At the ML-hybrid DFT (HSE06) level, rubidium potassium platinum selenide (RbKPtSe₂) (Imm2) shows an estimated band gap of 2.02 eV.

At the ML-r²SCAN with HSE06 band edges level, Sb on Ge's site in Mg2GeO4 (Fd-3m) (in the growth that favours it most) (remark: further charges may be stable) shows a formation energy with Fermi level in mid gap of 0.23 eV.

At the ML-hybrid DFT (HSE06) level, the point defect Zn_Ag in Ag₂ZnSiS₄ (Pc) (remark: further charges may be stable) shows a transition level above valence band (+1/0) of 2.84 eV.

At the ML-DFT (r2SCAN) level, the (1 1 0) surface of NbTc intermetallic (Pm-3m) shows an adsorption energy of H2O by r2SCAN of -0.80 eV.